Estimates for ideal, clean interfaces

Compound  Method  Remark  W_sep [J/m^2]
TiRe (111) (Pm-3m)/ZrB12 (111) (Fm-3m)  ML-predicted r2SCAN+rVV10  -  5.61
Cu2GeSe3 (010) (Cc)/YPtSb (110) (F-43m)  ML-predicted r2SCAN+rVV10  -  1.49
PrPt2 (111) (Fd-3m)/Fe (110) (Im-3m)  ML-predicted r2SCAN+rVV10  -  3.66
K (110) on top of LaScO3 (001) (orthorhombic perovskite structure)  ML-predicted r2SCAN+rVV10  this method failed a lab check: a work of adhesion's change between two substrates  0.46